compound & method & interface energy [J/m²] \\
\hline
Si(111) contacted by PtBi2, with interfacial P & ML-r2SCAN & 0.31 \\
β-Ga2O3(001) contacted by LaC2 & ML-r2SCAN & -1.84 \\
3C-SiC(001) contacted by ErGa3 & ML-r2SCAN & 1.78 \\
AlN(000-1) contacted by ZrOs & ML-r2SCAN & 2.51 \\
GaP(001) contacted by PtTe2 & ML-r2SCAN & 0.70 \\
SiGe(110) contacted by Sc5Si3 & ML-r2SCAN & 0.46 \\
AlGaAs2(110) contacted by Zr3Si2 & ML-r2SCAN & 0.58 \\
AlGaSb2(001) contacted by PdGa5 & ML-r2SCAN & 0.41 \\